Neural-network predictions for possibly hypothetical materials (not simulated directly).

VTc(100)/Sr₄As₂O(001) contact | ML-r2SCAN+rVV10 with HSE06 band edges (remark: this method failed a lab check) | electron barrier 0.1 eV
amorphous Zr58Ta42 oxide | ML-r2SCAN (remark: a learned potential made the glass) | static dielectric constant 22
orthorhombic CaCl₂·H₂O [Pnma] | ML-r2SCAN and r2SCAN+rVV10 | static dielectric constant 7
trigonal NiTiS₂ [P3m1] | ML-r2SCAN | estimated band gap 0.0 eV